Estimates only: a machine-learned model predicted what each named method would give, and no value below is a calculation or measurement. Some random noise has been added.

The predicted association energy (energy released on pairing, with all species neutral) for an interstitial Zr atom directly beside a single Bi atom replacing O in α-Al2O3, using ML-HSE06, is 6.04 eV.
Question: For the Mo(110)-on-Ti-ended aluminium diboride-type TiB2(0001) interface carrying B at an areal density of 11.1 nm^-2 (remark: not checked against measurements), what is the work of adhesion (energy per area to part the interface into relaxed surfaces, leaving the impurity where the energy is lower) in ML-r2SCAN? Answer: about 5.5 J/m2.
Method: ML-r2SCAN; property: relaxed work of separation (impurity left on the energetically preferred surface); structure: the Sb(0001)/K2NiF4-type Sr2TiO4(001) interface after the addition of a sheet density of 5.8e14 H atoms per cm² (remark: not checked against measurements); value: 0.4 J/m².
If you need the separation energy per unit area (after relaxation, impurity kept on the side that minimizes the energy) for the Zn(0001)/β-YF3-type YF3(010) boundary decorated with 1.1e15 Si atoms per square centimetre (remark: not checked against measurements), ML-r2SCAN gives 0.0 J/m2.
Checked the ML-r2SCAN+rVV10 relaxed separation energy per unit area for Hf-ended aluminium diboride-type HfB2(0001) coated with In(101), with 7.8 atoms of C per square nanometre at the boundary (remark: this method has passed no lab check, and failed one on pairs that react) and got 2.32 J/m2.
ML-HSE06 puts the association energy (energy released on pairing, with all species neutral) for silicon containing an interstitial Hf atom and one Y atom in place of a host Si atom as nearest neighbours at about 2.3 eV.
